ML-r2SCAN meta-GGA predicts that Si0.53Sr0.26Al0.16Y0.05O1.635 glass (remark: a learned potential made the glass) has a formation energy per atom (ΔE_f) of -3.1 eV per atom.
ML-r²SCAN+U predicts that Mn3(BO3)2 (space group Pnnm) (at 300 K) has a monoisotopic lattice thermal conductivity of 4 W/m·K.
ML-r²SCAN+rVV10 gives AgCuGaBS4 (space group Pc) (remark: without LO-TO splitting) a highest Γ-point phonon frequency of 611 cm^-1.
ML-r2SCAN meta-GGA predicts that Zr3Ir on 4H-SiC(0001) has an interface energy per unit area of 0.7 J/m2.